# Learned estimates of DFT results for real and hypothetical materials (not first-principles results)

(001) tetragonal Sn2WO4 surface [P42/mcm, #132] / ML-r2SCAN+rVV10 / electron work function: 4.00 eV
orthorhombic Ta2WMn [Pmma, #51] / ML-r²SCAN / predicted bandgap energy: 0.00 eV
tetragonal Sr2Ga9CoPt4 [P4/mmm, #123] / ML-PBEsol / electrical resistivity at 300 K: 24.7 μΩ-cm
cubic Al3Tl3In2O12 [Ia-3d, #230] / ML-r2SCAN+U and PBEsol+U / static εr: 14.0
hexagonal MgPtGa [P63/mmc, #194] / ML-r²SCAN / orientation-averaged linear expansion coefficient α(300 K): 14.7 10⁻⁶/K
AgGaTe2(110) (I-42d) covered by Ag(110) (Fm-3m) / ML-r2SCAN+rVV10 (remark: this method failed a lab check) / ideal work of separation: 1.10 J m⁻²
ZrC(100)/single-layer SnS junction / ML-r2SCAN+rVV10 with HSE06 band edges (remark: this method failed a lab check) / n-SBH: 1.19 eV
ZrTe2/single-layer phosphorene junction / ML-r2SCAN+rVV10 with HSE06 band edges (remark: this method failed a lab check) / n-SBH: 1.08 eV